Values estimated by a neural network for materials that may not exist (not first-principles results)

We ran ML-r2SCAN+rVV10 with HSE06 band edges on Mg substituting for Sc in rhombohedral InScSe$_2$ (R3m) (remark: further charges may be stable) and found that its E(0/-) - E$_{VBM}$ is 0.01 eV. When C substituting for As in hexagonal GaAs (P6$_3$mc) is calculated with ML-HSE06 (remark: further charges may be stable), the E(0/-) - E$_{VBM}$ is 0.04 eV. When Fe on Ge's site in Zn15PbGe16As8P24 (P1) is calculated with ML-r2SCAN with HSE06 band edges (remark: further charges may be stable), the E(0/-) - E$_{VBM}$ is 0.19 eV. We ran ML-r2SCAN with HSE06 band edges on Mo substituting for Ge in monoclinic GeS$_2$O$_6$ (P2$_1$/c) (remark: further charges may be stable) and found that its E(0/-) - E$_{VBM}$ is 4.18 eV. When a Sb-on-Au antisite in orthorhombic AuSbS (Pca2$_1$) is calculated with ML-HSE06 (remark: further charges may be stable), the E(0/-) - E$_{VBM}$ is 0.84 eV. When P on Se's site in Bi2Te2Se (R-3m) is calculated with ML-r2SCAN+rVV10 with HSE06 band edges (remark: further charges may be stable), the E(0/-) - E$_{VBM}$ is 0.00 eV. We ran ML-HSE06 on an O vacancy in monoclinic InRb$_3$O$_3$ (P2$_1$/c) (remark: further charges may be stable) and found that its E(0/-) - E$_{VBM}$ is 3.74 eV. When N substituting for S in hexagonal WS$_2$ (P6$_3$/mmc) is calculated with ML-HSE06 (remark: further charges may be stable), the E(0/-) - E$_{VBM}$ is 0.15 eV. When C substituting for P in orthorhombic RuP$_2$ (Pnnm) is calculated with ML-HSE06 (remark: further charges may be stable), the E(0/-) - E$_{VBM}$ is 0.56 eV. We ran ML-HSE06 on Fe substituting for Ge in wurtz-stannite CdAg$_2$GeS$_4$ (remark: further charges may be stable) and found that its E(0/-) - E$_{VBM}$ is 0.33 eV. When Al substituting for Ge in orthorhombic CaGe$_2$O$_5$ is calculated with ML-r2SCAN with HSE06 band edges (remark: further charges may be stable), the E(0/-) - E$_{VBM}$ is 1.50 eV. When Al substituting for Gd in tetragonal W$_4$VGd$_3$Na$_2$O$_{20}$ (I$\bar{4}$) is calculated with ML-r2SCAN with HSE06 band edges (remark: further charges may be stable), the E(0/-) - E$_{VBM}$ is 4.44 eV. We ran ML-DD-RSH-CAM on As on S's site in NbS3 (P21/c) (remark: further charges may be stable) and found that its E(0/-) - E$_{VBM}$ is 0.98 eV. When Mg substituting for Ga in monoclinic GaBiSr$_2$O$_6$ (P2$_1$/c) is calculated with ML-r2SCAN with HSE06 band edges (remark: further charges may be stable), the E(0/-) - E$_{VBM}$ is 0.48 eV. We ran ML-r2SCAN with HSE06 band edges on Rb vacancy in RbZn(NO2)3 (R3) (remark: further charges may be stable) and found that its E(0/-) - E$_{VBM}$ is 1.28 eV. When Al substituting for Si in rhombohedral SiC (R3m) is calculated with ML-r2SCAN with HSE06 band edges (remark: further charges may be stable), the E(0/-) - E$_{VBM}$ is 0.41 eV.